Estimated by a model fitted to DFT

When a film of PrMg (100) on WO3 (001) is calculated with ML-estimated r²SCAN+rVV10 (remark: this method failed a lab check: work of separation), the work of separation per unit area is 4.08 J m⁻².

When a film of Ta2AlC (0001) on ZnO (10-10) is calculated with ML-estimated r²SCAN+rVV10 (remark: this method failed a lab check: work of separation), the work of separation per unit area is 2.71 J m⁻².

We ran ML-estimated r²SCAN+rVV10 on a film of VP (10-10) on NdMg2 (111) and found that its work of separation per unit area is 2.43 J m⁻².

We ran ML-estimated r²SCAN+rVV10 on P-6m2 GaSe(0001) on R-3m NiBr2(0001) and found that its work of separation per unit area is 0.27 J m⁻².